| formula | symmetry | theory | ρ(300 K) [μΩ·cm] |
|---|---|---|---|
| LiLaPd6B | P42/mmc, #131 | ML-PBEsol + spin-orbit coupling | 13 |
| MgTaCo2 | P2/m | ML-DFT (PBEsol) | 32 |
| Fe2Ir | P-1, #2 | ML-DFT (PBEsol) | 22 |
| SmNiIr | P63mc, #186 | ML-r2SCAN meta-GGA | 58 |
| Ba3Sn3Hg8 | Immm, #71 | ML-r2SCAN meta-GGA | 95 |
| Sr3Y2UGe2Sb | R3, #146 | ML-r2SCAN meta-GGA | 150 |
| scandium monogermanide | Cmcm, #63 | ML-r2SCAN meta-GGA | 23 |
| LuHfB4 | Pbam, #55 | ML-DFT (PBEsol) | 14 |
| ZrTaN | P3m1, #156 | ML-r2SCAN meta-GGA | 21 |
| Sc2PdAs2 | P63/mmc, #194 | ML-r2SCAN meta-GGA | 66 |
| La8AlCo14Cu2Ir2 | Cm, #8 | ML-DFT (PBEsol) | 149 |
| HfRhAl | Pnma | ML-DFT (PBEsol) | 51 |